{"compound": "Sr2Si", "space_group": "Fm-3m", "method": "ML-r2SCAN", "energy spacing of the two uppermost valence bands [eV]": 0.000}
{"compound": "trigonal I16NiRb6Ti2", "space_group": "No. 156", "method": "ML-r²SCAN+rVV10", "energy spacing of the two uppermost valence bands [eV]": 0.007}
{"compound": "tetragonal Ba4C2CuLiO10", "space_group": "No. 121", "method": "ML-r2SCAN", "energy spacing of the two uppermost valence bands [eV]": 0.241}
{"compound": "K2CaSbH", "space_group": "P4/mmm", "method": "ML-r2SCAN", "energy spacing of the two uppermost valence bands [eV]": 0.005}